{"formula": "AgMgInSe₃", "sg": "Cm", "xc": "ML-r2SCAN+rVV10", "shear elastic modulus [GPa]": 13.3}